Estimated by a model fitted to DFT

Crystal, Method, Remark, Work of separation W_sep [J m-2]
hexagonal nickel arsenide (10-10) on a cubic MgRh2O4 (110) substrate, surrogate r²SCAN+rVV10, this method failed a lab check: work of separation, 2.21
MAX-phase Ti2AlN (0001) on a hexagonal perovskite Ba5Nb4O15 (0001) substrate, surrogate r²SCAN+rVV10, this method failed a lab check: work of separation, 1.78
CsCl-type HoHg (111) on a cubic PdCu3 (111) substrate, surrogate r²SCAN+rVV10, -, 3.01
β-Ta2N (11-2-1) on a bcc tantalum (110) substrate, surrogate r²SCAN+rVV10, -, 4.59
cubic titanium carbide (100) on a bcc molybdenum (110) substrate, surrogate r²SCAN+rVV10, -, 4.27
cubic Mo3Ge (100) on an anti-Ruddlesden–Popper Ca4Bi2O (001) substrate, surrogate r²SCAN+rVV10, this method failed a lab check: work of separation, 1.71
tetragonal Nb4O5 (201) on an orthorhombic Hf3AlN (001) substrate, surrogate r²SCAN+rVV10, -, 2.98
Pm-3n V3Si(111) on Fm-3m Co(111), surrogate r²SCAN+rVV10, -, 4.44
hexagonal AuSn (10-11) on a wurtzite copper(I) iodide (10-10) substrate, surrogate r²SCAN+rVV10, this method failed a lab check: work of separation, 0.64
fcc rhodium (111) on a cubic Laves phase PrPt2 (100) substrate, surrogate r²SCAN+rVV10, -, 3.87
trigonal Ti6O (10-10) on a trigonal Rb2PtC2 (11-20) substrate, surrogate r²SCAN+rVV10, this method failed a lab check: work of separation, 1.72
CsCl-type TmTl (111) on an orthorhombic AlInN2 (100) [wurtzite (11-20)] substrate, surrogate r²SCAN+rVV10, this method failed a lab check: work of separation, 2.46
monoclinic Nb2Se3 (10-1) on a Chevrel-phase Mo3Te4 (10-11) substrate, surrogate r²SCAN+rVV10, -, 0.39
monoclinic Pt5Se4 (001) on a cubic gallium arsenide (110) substrate, surrogate r²SCAN+rVV10, this method failed a lab check: work of separation, 0.74
cadmium (0001)/B-terminated ditungsten boride (001) (CuAl2 type), surrogate r²SCAN+rVV10, "this method has passed no lab check, and failed one on pairs that react", 1.73
Al(111) on NbB(010) (CrB structure), surrogate r²SCAN+rVV10, "this method has passed no lab check, and failed one on pairs that react", 3.55
cubic LaRu2 (111) on a hexagonal hafnium diboride (0001) substrate, surrogate r²SCAN+rVV10, -, 4.79
cubic niobium monoxide (100) on a β-Mo2N (001) substrate, surrogate r²SCAN+rVV10, -, 5.07
α-MoGe2 (001) on a trigonal IrGe4 (0001) substrate, surrogate r²SCAN+rVV10, -, 2.96
L10 platinum manganese (001) on a tetragonal silver indium sulfide (101) substrate, surrogate r²SCAN+rVV10, this method failed a lab check: work of separation, 2.18
hexagonal La10Si8O3 (10-10) on an orthorhombic barium carbonate (100) substrate, surrogate r²SCAN+rVV10, this method failed a lab check: work of separation, 0.86
δ-NbN (100) on an orthorhombic SrSn (111) substrate, surrogate r²SCAN+rVV10, -, 1.05
monoclinic titanium monoxide (20-1) on a cubic cesium bromide (110) substrate, surrogate r²SCAN+rVV10, this method failed a lab check: work of separation, 0.71
γ′-Cu3Al (001) on a tetragonal tungsten disilicide (001) substrate, surrogate r²SCAN+rVV10, -, 2.99
orthorhombic germanium selenide (100) on a cubic potassium bromide (100) substrate, surrogate r²SCAN+rVV10, -, 0.29
orthorhombic scandium monogermanide (001) on a rhombohedral copper indium oxide (01-12) substrate, surrogate r²SCAN+rVV10, this method failed a lab check: work of separation, 1.46
Pm-3m NbRh3(100) on Fd-3m HfMo2(111), surrogate r²SCAN+rVV10, -, 5.58
Fm-3m GeTe(100) on I4mm Pb2ZrTiO6(110) [perovskite (100)], surrogate r²SCAN+rVV10, -, 0.66
Cmmm CdUO4(010) on R3m InSe(0001), surrogate r²SCAN+rVV10, -, 0.27
P63/mmc Ti3AlC2(0001) on Fddd Ag2SeO4(001), surrogate r²SCAN+rVV10, this method failed a lab check: work of separation, 5.9
tetragonal dizirconium silicide (101) on a tetragonal silver aluminum sulfide (110) substrate, surrogate r²SCAN+rVV10, this method failed a lab check: work of separation, 1.9
Pnma YAlO3(001) on R-3c LaAlO3(10-14), surrogate r²SCAN+rVV10, -, 3.79